BeCdTe2 (P-4m2); ML-r2SCAN and r2SCAN+rVV10; total (electronic + ionic) dielectric constant: 9.8
AlS2 (P2_1/c), hydrogen at an interstitial site; ML-r2SCAN+rVV10 with HSE06 band edges (remark: further charges may be stable); transition level ε(0/−1) measured from the VBM: 1.53 eV
PtY (Cmcm), (Y_Pt + Pt_Y) defect complex, charge: 0; ML-DFT-r2SCAN; energy cost of swapping two nearby atoms: 4.63 eV
erbium tantalate in contact with gallium nitride; ML-r2SCAN with hybrid band edges (remark: a learned potential made the glass; this method failed a lab check; 4f levels left out); CBO (ErTaO4 relative to GaN): 1.60 eV
Ga2PtTi3 (P4/mbm); ML-DFT-r2SCAN; enthalpy of formation: -0.66 eV atom⁻¹
CuPd(110) on C(110) (diamond structure); ML-r2SCAN+rVV10 with HSE06 band edges; n-SBH: 4.09 eV
Fm-3m LaSe(100) on Im-3m Nb(100); ML-r2SCAN+rVV10 (remark: this method failed a lab check); work of separation (WoS): 1.79 J/m^2
Mg9MnZn24Ga6 (Pnc2); ML-DFT-r2SCAN; r2SCAN plasma frequency: 4.16 eV
(100)-oriented LaCsGeS4 surface (P2_1/m), from the bulk band edges; ML-DFT-HSE06; IP: 4.97 eV
Be3PON3 (Cmc2_1); ML-r2SCAN+U and HSE06; total (electronic + ionic) dielectric constant: 7.8
(001)-oriented Ge3Pd7 surface (P4/mmm); ML-DFT-r2SCAN; WF: 4.63 eV
Ca20Si5Ni4Ir6 (P4/mmm); ML-DFT-r2SCAN; G: 27.4 GPa
NbRh on SiGe(110); ML-r2SCAN with HSE06 band edges (remark: this method failed a lab check); n-SBH: 0.70 eV
BeZnMgO3 (Cc); ML-PBE0; total (electronic + ionic) dielectric constant: 7.5
(001)-oriented CaRbPO4 surface (P2_1/m); ML-RPBE; ΔE_ads(CO) at the RPBE level: -0.12 eV
Mg3Li3As2P (Cmcm); ML-DFT-r2SCAN; r2SCAN-BTE orientationally averaged lattice thermal conductivity at room temperature in the isotopically pure limit: 2.62 W/m·K